{"compound": "Cd2Sb3I", "space_group": "Pbca, no. 61", "system": "substitutional W impurity at the Sb site, in the growth that favours it most", "method": "ML-r²SCAN with HSE06 band edges", "remark": "further charges may be stable", "defect formation energy at mid-gap [eV]": 4.01}